ML-r2SCAN predicts that AlNi7P (space group Pmmm) has a modulus of elasticity in shear of 94 GPa.
ML-r2SCAN predicts that CuPdSi (space group P4/nmm) has a modulus of elasticity in shear of 36.1 GPa.
ML-r2SCAN gives Cr7Al3Te16 (space group R3m) a modulus of elasticity in shear of 20.5 GPa.
ML-r2SCAN predicts that Ag2MgGe5 (space group I4/mmm) has a modulus of elasticity in shear of 13.9 GPa.